Estimates, from a fitted model

Columns: ML-estimated Debye temperature [K]; ML-estimated atomic volume [Å³]; ML-estimated enthalpy of formation [eV/atom]
CoNiMo3O8 | 430, 10.7, -1.8
F9 Fe2 Rb4 | 280, 17.3, -2.8
Na1.6Al0.98Si0.4Ga0.014 | 350, 24, -0.14
Pb1 Zn3 | 150, 19.2, 0.03
H1.9W0.1 | 210, 9.6, 0.12
Cs2Pt3Se4 | 110, 29, -0.75
B2 Co2 Sr1 | 430, 14.0, -0.31
La1 Ni1 Zr2 | 200, 23, -0.25
Rh0.9Ni0.1 | 440, 13.6, 0.01
La1 Pd4 Sb12 (Im-3, #204) | 220, 25, -0.44
Te0.5Tb0.5Zn | 240, 22, -0.8
Ag0.3Cu0.7GaTe2 | 210, 28, -0.34
ZnPtSO6 (P-31c) | 370, 11.1, -1.2
Al1 Y3 | 260, 28, -0.31
CuIr2Te3.93S0.07 (P-3m1, #164) | 160, 23, -0.27
BaPt4Ge11.94Si0.06 | 220, 19.2, -0.38